Q: What does ML-r2SCAN+U+rVV10 give for RhTiCl3 (space group P-1)?
A: The effective mass of a hole (m*_h) is 4 m₀.

Task: estimate the ML-r2SCAN with HSE06's shift result for Ta₁₃.₉Ti₇.₈Ga₇.₈Zn₄.₄O₆₆.₂ glass (remark: a learned potential made the glass; this method failed a lab check).
Answer: estimated Tauc gap energy E_T 4.4 eV